non-crystalline antimony-tellurium-sulfur (68 at.% Sb, 21 at.% Te and 11 at.% S); ML-r2SCAN+rVV10 (remark: a learned potential made the glass); volumetric mass density: 5.80 g/cm^3
non-crystalline Al₃₃.₆K₁₀.₆O₅₅.₈; ML-r2SCAN+rVV10 (remark: a learned potential made the glass); volumetric mass density: 2.66 g/cm^3